Estimates for ideal, clean interfaces

| Compound | Method | Remark | Interfacial work of separation [J m⁻²] |
|---|---|---|---|
| I4/mmm ZrH2(112) on Im-3m Nb(100) | ML-predicted r2SCAN+rVV10 | - | 3.4 |
| PtGe (101) [Pnma]/YSi2 (10-11) [P6/mmm] junction | ML-predicted r2SCAN+rVV10 | - | 2.2 |
| Cu (111)/YF3 (111) (β-YF3 structure) stack | ML-predicted r2SCAN+rVV10 | this method failed a lab check: a work of adhesion's change between two substrates | 0.5 |
| I41/amd ScVO4(110) on R-3m BaGeF6(11-20) | ML-predicted r2SCAN+rVV10 | - | 0.4 |
| P4/mmm MnPt(101) on Cmcm NbB(010) | ML-predicted r2SCAN+rVV10 | - | 4 |
| Pm-3m Ni3Si(110) on I4/mcm CuAl2(110) | ML-predicted r2SCAN+rVV10 | - | 4.5 |
| P63/mmc Nb2AlC(0001) on Pa-3 PdAs2(111) | ML-predicted r2SCAN+rVV10 | - | 4 |
| Os (10-10) [P6_3/mmc]/Sb2Te3 (0001) [R-3m] junction | ML-predicted r2SCAN+rVV10 | this method failed a lab check: work of separation | 1.8 |